Estimates, from a fitted model

# ML-estimated volume per atom [Å³]; ML-estimated total thermal conductivity [W m⁻¹ K⁻¹]
SrLiSi2P3O13: 11.2 2.34
InCrS$_3$: 19.5 2.02
InCoPC$_8$O$_8$: 17.2 3.44
SmAu2Se8: 26 0.74
Na2Sr2S3O12: 13.2 1.48
NiAs$_2$Pb$_2$O$_8$: 14.0 1.63
KIOF$_4$: 17.3 0.62
ErSb$_6$Cl$_6$: 31 0.83